Machine-learning estimates, not calculations

crystal & method & remark & work of separation [J/m²] \\
\hline
Pnnm CrB4(001) on Fm-3m Pt(100) & ML-r2SCAN+rVV10 & - & 5.03 \\
Pt(110) deposited on PbTi$_{3}$O$_{7}$(100) & ML-r2SCAN+rVV10 & this method failed a lab check: work of separation & 1.06 \\